Machine-learning estimates, not calculations

We ran ML-estimated HSE06 on the first-neighbour pair formed by the Cd_Hf substitutional defect and the W-on-Hf substitution in monoclinic HfO2 (space group P21/c) and found that its E_B (neutral) is 5.22 eV.